Surrogate-model predictions

YZn(100) [Pm-3m] covered by Nb5Se4(110) [I4/m] / ML-estimated r2SCAN+rVV10 / work of separation: 2.03 J/m²